Estimated by a model fitted to DFT

Diffusion of interstitial platinum in zircon-type ZrSiO4 (charge state +4) was studied in surrogate r2SCAN, where its migration barrier equals 1.36 eV.
Within surrogate HSE06, As on N's site next to Mo on B's site in BN (F-43m) (remark: shallow levels aren't counted) is found to have a (+/0) level relative to the valence band maximum of 3.74 eV.
Within ML-estimated HSE06, a nearest-neighbor Fe_Mo–Fe_Mo pair in molybdenite (MoS2) (P6_3/mmc, hexagonal) is found to have a pair binding energy (> 0 is attractive) for Fe_Mo (q = 0) + Fe_Mo (q = 0) ⇌ (Fe_Mo-Fe_Mo) (q = 0) of -0.02 eV.
A nearest-neighbor Cd_Zn–Ag_Zn pair in B4 ZnO was studied in ML-predicted HSE06 (remark: shallow levels aren't counted), where its (0/-) level relative to the valence band maximum equals 1.24 eV.
Within ML-estimated r2SCAN, vacancy-assisted diffusion of substitutional nitrogen on oxygen sites in polar orthorhombic HfO2 (charge state -1) is found to have a migration barrier of 2.74 eV.
Within ML-HSE06, a nearest-neighbor P_Al–In_Al pair in theta-Al2O3 is found to have a pair binding energy (> 0 is attractive) for In_Al (q = 0) + P_Al (q = -2) ⇌ (In_Al-P_Al) (q = -2) of 0.39 eV.
A nearest-neighbor Li_i–Na_Si pair in α-quartz SiO2 was studied in surrogate HSE06 (remark: shallow levels aren't counted), where its (-/2-) level relative to the valence band maximum equals 3.69 eV.
Within estimated HSE06, a nearest-neighbor Fe_i–Bi_Ge pair in diamond-cubic Ge (Fd-3m, cubic) is found to have a pair binding energy (> 0 is attractive) for Bi_Ge (q = +1) + Fe_i (q = 0) ⇌ (Bi_Ge-Fe_i) (q = +1) of 0.05 eV.
Within surrogate HSE06, a vanadium-on-silicon substitution neighboring a gallium-on-silicon substitution in 4H-SiC (P6_3mc, hexagonal) is found to have a pair binding energy (> 0 is attractive) for neutral pair from neutral constituents of 1.47 eV.
Within surrogate HSE06, a nearest-neighbor Hf_i–Na_Hf pair in ordered Hf0.5Zr0.5O2 (Pc, monoclinic) (an ordered alloy) is found to have a pair binding energy (> 0 is attractive) for neutral pair from neutral constituents of 11.26 eV.
Within estimated HSE06, a nearest-neighbor Y_Ga–Sr_Ga pair in cubic GaP is found to have a pair binding energy (> 0 is attractive) for Sr_Ga (q = 0) + Y_Ga (q = 0) ⇌ (Sr_Ga-Y_Ga) (q = 0) of 0.03 eV.
P on Al's site next to interstitial Cu in zinc-blende AlAs (F-43m) was studied in ML-predicted HSE06 (remark: shallow levels aren't counted), where its (+/-) level relative to the valence band maximum equals 1.87 eV.